Approximate values from a learned model for real and hypothetical materials.

Compound & Space group & Case & Functional & Remark & Result \\
\hline
amorphous Si$_{0.66}$Ta$_{0.28}$Ti$_{0.06}$O$_{1.86}$N$_{0.18}$ & - & - & ML-r2SCAN & a learned potential made the glass & energy of formation per atom -2.72 eV per atom \\
Li2PdInTe4 & I-42m & (110) surface & ML-r2SCAN+rVV10 & - & surface energy 0.39 J m-2 \\
amorphous Te$_{45}$As$_{34}$Ge$_{17}$Ga$_{4}$ & - & - & ML-r2SCAN & a learned potential made the glass & ε(0) 20.6 \\
Zn$_{4}$P$_{6}$N$_{12}$S & #217 & Pt substitutional on Zn & ML-HSE06 & further charges may be stable & trap level E$_{t}$ − E$_{v}$ (0/−) 3.05 eV \\
Fm-3m NaCl (110)/Pnma CaTiO$_{3}$ (100) & - & - & ML-r2SCAN+rVV10 & this method failed a lab check & interfacial work of separation 0.84 J m-2 \\
AgTi$_{3}$N & #63 & (110) surface & ML-RPBE & - & S adsorption energy (RPBE) -3.22 eV \\
F-43m GaSb (110)/Fm-3m TiN (100) & - & - & ML-r2SCAN+rVV10 & this method failed a lab check & interfacial work of separation 0.71 J m-2 \\
Tc in Ru at 700 K & - & - & ML-r2SCAN & - & free energy of solute segregation to grain boundaries -0.09 eV \\